Machine-learning estimates, not calculations

hexagonal La2O3, complex of Al replacing a La atom and an In atom occupying a La site; ML-estimated HSE06 (remark: shallow levels aren't counted); position of the +1/0 level above the VBM 0.66 eV